{"compound": "tetragonal Cu5NaSi2", "space_group": "P4/mmm", "method": "ML-r2SCAN", "reflectance (633 nm) [%]": 58.8}
{"compound": "NiIr2Ga4", "space_group": "R-3m", "method": "ML-r2SCAN", "reflectance (633 nm) [%]": 59.6}
{"compound": "tetragonal Au3Cu4Ge", "space_group": "P4/mmm", "method": "ML-r2SCAN", "reflectance (633 nm) [%]": 74.9}
{"compound": "orthorhombic Ir3MgV2", "space_group": "Cmmm", "method": "ML-r2SCAN", "reflectance (633 nm) [%]": 59.7}